Neural-network predictions for known or invented materials.

Calculations on Y5Ge3 on 3C-SiC(001) with ML-r2SCAN with HSE06 band edges (remark: this method failed a lab check) yield an electron injection barrier of 0.42 eV. With ML-r2SCAN with HSE06 band edges, we obtain for a film of Pt₂Ge on CdTe(001) (remark: this method failed a lab check) an electron injection barrier of 0.45 eV. Calculations on a film of Cr₃Ge on BeTe(001) with ML-r2SCAN with HSE06 band edges (remark: this method failed a lab check) yield an electron injection barrier of 2.02 eV. Calculations on a film of LaZn on SiGe(100) with ML-r2SCAN with HSE06 band edges (remark: this method failed a lab check) yield an electron injection barrier of 0.33 eV. With ML-r2SCAN with HSE06 band edges, we obtain for a film of Hf on SiGe(100) (remark: this method failed a lab check) an electron injection barrier of 0.43 eV. Calculations on a film of AuCu₃ on diamond(111) with ML-r2SCAN with HSE06 band edges (remark: this method failed a lab check) yield an electron injection barrier of 4.20 eV. Calculations on a film of VRh₃ on InGaP₂(001) with ML-r2SCAN with HSE06 band edges (remark: this method failed a lab check) yield an electron injection barrier of 0.84 eV. With ML-r2SCAN with HSE06 band edges, we obtain for a film of Rh₂Ge on Ge(111) (remark: this method failed a lab check) an electron injection barrier of 0.68 eV. Calculations on a film of V₂C on 6H-SiC(0001) with ML-r2SCAN with HSE06 band edges (remark: this method failed a lab check) yield an electron injection barrier of 1.00 eV. Calculations on LaCu2 on 4H-SiC(000-1) with ML-r2SCAN with HSE06 band edges (remark: this method failed a lab check) yield an electron injection barrier of 2.21 eV. Calculations on a film of PdCu₃ on AlGaSb₂(110) with ML-r2SCAN with HSE06 band edges (remark: this method failed a lab check) yield an electron injection barrier of 0.44 eV. With ML-r2SCAN with HSE06 band edges, we obtain for a film of ZrGe₂ on H-terminated diamond(111) (remark: this method failed a lab check) an electron injection barrier of 4.39 eV.